Task: estimate the ML model of a learned potential result for amorphous Ge45Lu14S41.
Answer: density 4.3 g/cm³

Task: estimate the ML-DFT-r2SCAN result for a-HfO₂ with a Ru₃Y overlayer (remark: a learned potential made the glass; this method failed a lab check).
Answer: effective work function 3.7 eV

Q: What does ML-DFT-r2SCAN give for the monoclinic CaAcMgTaO₆(100) surface (P2₁, No. 4)?
A: The surface energy is 1.4 J/m².

Task: estimate the ML-DFT-r2SCAN result for orthorhombic Ba₂Cu₂In (Cmmm, No. 65).
Answer: bulk modulus 31 GPa

Task: estimate the ML-DFT-r2SCAN result for tetragonal K₂Li(NH₂)₃ (P4₂/m, No. 84).
Answer: electronic permittivity 2.6

Task: estimate the ML-DFT-r2SCAN result for rhombohedral InSbSeS₂ (R-3m, No. 166).
Answer: mean lattice thermal conductivity with one isotope of each element at 300 K by the Boltzmann equation in r2SCAN 1.8 W/(m K)

Q: What does ML-HSE06 + SOC give for the GaSb/In₀.₁₂₅Al₀.₁₈₇₅Ga₀.₆₈₇₅As₀.₈₁₂₅P₀.₁₈₇₅ interface on InP(001) (remark: this method failed a lab check)?
A: The hole barrier from the first layer into the second is 0.8 eV.

Task: estimate the ML-DFT-HSE06 result for trigonal Cr₃SeBr₇ (P3m1, No. 156).
Answer: predicted band gap 2.4 eV